{"formula": "Hf2Ga3/aluminum nitride (0001) interface", "xc": "ML-r2SCAN with HSE06 band edges", "remark": "this method failed a lab check", "ΦBp [eV]": 3.20}
{"formula": "calcium vanadium sulfide CaV4S8", "sg": "F-43m", "xc": "ML-r²SCAN", "elastic modulus [GPa]": 58}
{"formula": "barium palladium oxide BaPdO3", "sg": "I4/m", "xc": "ML-r²SCAN", "volume per atom [Å³/atom]": 14.7}
{"formula": "zirconium cobalt silicide ZrCo6Si4", "sg": "P-6m2", "xc": "ML-r²SCAN", "bulk modulus [GPa]": 217}